Estimated by a model fitted to DFT

## CoPt (001) (P4/mmm) with a Co2MnSi (110) (Fm-3m) overlayer
ML-predicted r2SCAN+rVV10 results
work of separation: 4.4 J/m²

## HfZrO4 (001) (P2_1) [ferroelectric hafnia (100)] with a BaTiF6 (01-12) (R-3m) overlayer
ML-predicted r2SCAN+rVV10 results
work of separation: 1.2 J/m²

## Cu2ZnSnS4 (100) (I-4) with a CuAlO2 (10-10) (P6_3/mmc) overlayer
ML-predicted r2SCAN+rVV10 results
work of separation: 0.8 J/m²

## Fe (110) on MgWO4 (−111)
ML-predicted r2SCAN+rVV10 results
remark: this method failed a lab check: a work of adhesion's change between two substrates
work of separation: 1.6 J/m²